A fitted model's guesses for real and hypothetical materials (not simulated directly):

Within ML-r2SCAN meta-GGA, monoclinic Sr4Cu5Ge3 [Cm] is found to have an inverse volume compressibility of 51 GPa.
CsPd(BrO3)3 [P-1] was studied in ML-r2SCAN meta-GGA, where its inverse volume compressibility equals 17 GPa.
Within ML-r2SCAN meta-GGA, Mg2Al6Ga6NiSn3 [P4/mmm] is found to have an inverse volume compressibility of 65 GPa.
Within ML-r2SCAN meta-GGA, tetragonal Mg2CrPd9 [P4/mmm] is found to have an inverse volume compressibility of 150 GPa.
Bi2FeSn9 [P4/mmm] was studied in ML-r2SCAN meta-GGA, where its inverse volume compressibility equals 52 GPa.
Within ML-r2SCAN meta-GGA, trigonal Ti2Ir2RuW [P312] is found to have an inverse volume compressibility of 272 GPa.
Within ML-r2SCAN meta-GGA, tetragonal Zn2Ag [I4/mmm] is found to have an inverse volume compressibility of 96 GPa.
Within ML-r2SCAN meta-GGA, orthorhombic Ti5WRh6 [Cmmm] is found to have an inverse volume compressibility of 222 GPa.
hexagonal Zr4TaCr4Ge7 [P6/mmm] was studied in ML-r2SCAN meta-GGA, where its inverse volume compressibility equals 124 GPa.
orthorhombic Sr5Pt2In4 [Pbam] was studied in ML-r2SCAN meta-GGA, where its inverse volume compressibility equals 38 GPa.
Y3Ga4Fe2 [C2/m] was studied in ML-r2SCAN meta-GGA, where its inverse volume compressibility equals 81 GPa.
Within ML-r2SCAN meta-GGA, Y5Ga3 [P63/mcm] is found to have an inverse volume compressibility of 57 GPa.
hexagonal FeScSe4 [P-6m2] was studied in ML-r2SCAN+rVV10, where its inverse volume compressibility equals 39 GPa.
Ti5In4S [I4/mmm] was studied in ML-r2SCAN meta-GGA, where its inverse volume compressibility equals 97 GPa.
trigonal NbVNi2As2O12 [P-31c] was studied in ML-r2SCAN+U, where its inverse volume compressibility equals 167 GPa.
Y8Sb3AsTe4 [P63/mmc] was studied in ML-r2SCAN+rVV10, where its inverse volume compressibility equals 68 GPa.
Within ML-r2SCAN meta-GGA, tetragonal Sr3Al11CrCd2 [P4/mmm] is found to have an inverse volume compressibility of 57 GPa.
Within ML-r2SCAN meta-GGA, tetragonal TiNiAs2 [P4/nmm] is found to have an inverse volume compressibility of 137 GPa.
tetragonal Mg14Cd7Ag13Au3 [I4/mmm] was studied in ML-r2SCAN meta-GGA, where its inverse volume compressibility equals 72 GPa.
monoclinic Pd6AuSb2 [C2/m] was studied in ML-r2SCAN meta-GGA, where its inverse volume compressibility equals 147 GPa.
Within ML-r2SCAN meta-GGA, tetragonal ZrFeZnSi2 [I-4m2] is found to have an inverse volume compressibility of 140 GPa.
Within ML-r2SCAN meta-GGA, MgMn6As4 [P-6m2] is found to have an inverse volume compressibility of 67 GPa.
tetragonal BaRuAl2Sn [I4mm] was studied in ML-r2SCAN meta-GGA, where its inverse volume compressibility equals 57 GPa.
Within ML-r2SCAN meta-GGA, orthorhombic Gd4CrRu3O12 [Pnma] is found to have an inverse volume compressibility of 194 GPa.